| Crystal | Symmetry | Method | Lowest plasma frequency ωp [eV] |
|---|---|---|---|
| V11Ga2NiPdRh2 | P-4m2 | ML-r²SCAN | 1.97 |
| Sn5YTe4 | I4/m | ML-r2SCAN+rVV10 | 3.04 |
| RhPt₂Nb₃O | P4/mmm, No. 123 | ML-r²SCAN | 3.26 |
| Pt₆Pd₆Ca | Immm, No. 71 | ML-r²SCAN | 3.49 |